* cobalt aluminide (110) deposited on aluminum fluoride (11−20): ML-r2SCAN+rVV10 with HSE06 band edges electron injection barrier 2.31 eV
* SrIrO3 (Pnma), (1 0 0) face: an ML model of the study of adsorption in HSE06+D4 (starting from r2SCAN's structures) HSE06-D4 adsorption energy of OH 0.00 eV
* Al4VCrO8 (Pm): ML-r2SCAN+U shear modulus of elasticity 110 GPa
* TiAlN2(001) (P4/mmm) [rock salt (100)] deposited on scandium(III) telluride (001) (Fddd): ML-r2SCAN+rVV10 with HSE06 band edges (remark: this method failed a lab check) electron injection barrier 0.15 eV
* junction between InxGa1−xSb (x = 0.25) and MgSe1−xTex (x = 0.9375), (001) orientation, at the in-plane lattice constant of In0.6875Ga0.3125Sb: ML-HSE06+SOC (remark: this method failed a lab check) valence band discontinuity ΔE_v (positive if higher in the first layer) 1.54 eV
* Sc3ZrC2SbHF (Amm2): ML-HSE06 hybrid DFT predicted electronic band gap 0.00 eV
* V3Pt on 6H-SiC(000-1): ML-r2SCAN meta-GGA γ_int 1.77 J/m^2
* junction between InAs1−xSbx (x = 0.25) and In0.375Al0.625As0.5Sb0.5, (001) orientation, at the in-plane lattice constant of In0.875Al0.125As: ML-HSE06+SOC (remark: this method failed a lab check) conduction band discontinuity ΔE_c (positive if higher in the second layer) 0.99 eV